RbTl₂MgF₅ (C2, No. 5) was studied in ML-PBE0 (remark: without LO-TO splitting), where its highest phonon wavenumber at q = 0 (without LO–TO splitting) equals 466 cm-1.
Within ML-r²SCAN+rVV10, Ge₂Sb₂Te₅ (0001)/SiO₂ (101) [I-42d] (remark: this method failed a lab check) is found to have a work per unit area to separate the interface into two free surfaces of 0.82 J/m^2.
Sr2Ag10Sn7Pb7 (Amm2) was studied in ML-DFT-r2SCAN, where its plasma energy equals 3.44 eV.
Within ML-r²SCAN+rVV10 with HSE06 band edges, a film of OsSb₂ (110) on SiS₂ (010) is found to have a valence-band edge of OsSb₂ above that of SiS₂ of 1.78 eV.
Within ML-r²SCAN+rVV10 with HSE06 band edges, Pnma Ca3SiO(110) on I-42d CuInSe2(101) is found to have a valence-band edge of Ca₃SiO above that of CuInSe₂ of 0.90 eV.
The (110) face of selenium dioxide (SeO₂) (I4/m, No. 87) was studied in ML-DFT-r2SCAN, where its ionization energy equals 7.88 eV.
Within ML-DFT-HSE06, the (010) surface of Ag2CdSnSe2S2 (Pc) (from the bulk band edges) is found to have an ionization energy of 6.24 eV.
Na6BaI8 (P4/nmm) was studied in ML-r²SCANh, where its estimated bandgap equals 4.81 eV.
a crystalline Pt₃Nb/a-Al₂O₃ gate stack was studied in ML-DFT-r2SCAN (remark: a learned potential made the glass; this method failed a lab check), where its eWF equals 4.97 eV.
Li₂Rh₂SeS₃ (P-1, No. 2) was studied in ML-DFT-r2SCAN, where its hole mass equals 1.70 m_0.
the In₀.₀₆₂₅Ga₀.₉₃₇₅As₀.₀₆₂₅Sb₀.₉₃₇₅/Al₀.₈₇₅Ga₀.₁₂₅As₀.₅Sb₀.₅ heterojunction, (001) orientation, at the in-plane lattice constant of InAs was studied in ML-HSE06 + SOC (remark: this method failed a lab check), where its valence-band edge of In₀.₀₆₂₅Ga₀.₉₃₇₅As₀.₀₆₂₅Sb₀.₉₃₇₅ above that of Al₀.₈₇₅Ga₀.₁₂₅As₀.₅Sb₀.₅ equals 0.57 eV.
ScIrSeS₂ (Pnma, No. 62) was studied in ML-DFT-r2SCAN, where its electronic contribution to the dielectric constant from r2SCAN equals 12.5.
A Fe-on-Pt substitution in Na₂PtSe₂ (Cmc2₁, No. 36) was studied in ML-DFT-HSE06 (remark: further charges may be stable), where its (0/+1) defect level above the top of the valence band equals 0.21 eV.
Within ML-r²SCAN+rVV10 with HSE06 band edges, a film of tetragonal HfO₂ (001) on RbErS₂ (0001) (remark: 4f levels left out) is found to have a valence-band edge of HfO₂ above that of RbErS₂ of -5.46 eV.
Within ML-DFT-HSE06, the (110) face of Y₃Si₂O₈Br (Pnma, No. 62) (from the bulk band edges) is found to have an ionization energy of 8.13 eV.
Within ML-r²SCAN+rVV10, a-Se₀.₄₈Te₀.₃₅As₀.₁₁Sb₀.₀₆ (remark: a learned potential made the glass) is found to have a gravimetric density of 5.07 g/cm³.